Estimates, from a fitted model

Just to confirm, the room-temperature ML-estimated highest zone-centre phonon frequency of NaH<sub>3</sub>Ir<sub>2</sub>O<sub>6</sub> is 2100 cm^-1.
Just to confirm, the room-temperature ML-estimated highest zone-centre phonon frequency of MnHf(SiO3)3 is 1200 cm^-1.